{"compound": "1L-MoSe2/Ti (10-11) interface", "method": "ML-r²SCAN+rVV10 with HSE06 band edges", "remark": "this method failed a lab check", "electron Schottky barrier [eV]": 0.88}
{"compound": "1L-MoSe2/Cu3Au (111) interface", "method": "ML-r²SCAN+rVV10 with HSE06 band edges", "remark": "this method failed a lab check", "electron Schottky barrier [eV]": 0.63}
{"compound": "1L-MoTe2/TiSe2 interface", "method": "ML-r²SCAN+rVV10 with HSE06 band edges", "remark": "this method failed a lab check", "electron Schottky barrier [eV]": 1.38}
{"compound": "monolayer ZrS3 on TaS2", "method": "ML-r²SCAN+rVV10 with HSE06 band edges", "remark": "this method failed a lab check", "electron Schottky barrier [eV]": 1.38}
{"compound": "1L-α-In2Se3 (tetrahedral In down)/Os (10-10) interface", "method": "ML-r²SCAN+rVV10 with HSE06 band edges", "remark": "this method failed a lab check", "electron Schottky barrier [eV]": 0.22}
{"compound": "1L-PtSe2/Al (110) interface", "method": "ML-r²SCAN+rVV10 with HSE06 band edges", "remark": "this method failed a lab check", "electron Schottky barrier [eV]": 0.86}
{"compound": "1L-h-BN/TaC (100) interface", "method": "ML-r²SCAN+rVV10 with HSE06 band edges", "remark": "this method failed a lab check", "electron Schottky barrier [eV]": 2.00}
{"compound": "1L-WSSe (Se side down)/Zn (0001) interface", "method": "ML-r²SCAN+rVV10 with HSE06 band edges", "remark": "this method failed a lab check", "electron Schottky barrier [eV]": 0.84}
{"compound": "1L-PtTe2/NiAl (110) interface", "method": "ML-r²SCAN+rVV10 with HSE06 band edges", "remark": "this method failed a lab check", "electron Schottky barrier [eV]": 0.86}
{"compound": "1L-α-In2Se3 (tetrahedral In down)/As (01-12) interface", "method": "ML-r²SCAN+rVV10 with HSE06 band edges", "remark": "this method failed a lab check", "electron Schottky barrier [eV]": 0.53}
{"compound": "1L-InSe/HfN (100) interface", "method": "ML-r²SCAN+rVV10 with HSE06 band edges", "remark": "this method failed a lab check", "electron Schottky barrier [eV]": 0.43}
{"compound": "1L-SnO/NbS2 interface", "method": "ML-r²SCAN+rVV10 with HSE06 band edges", "remark": "this method failed a lab check", "electron Schottky barrier [eV]": 3.25}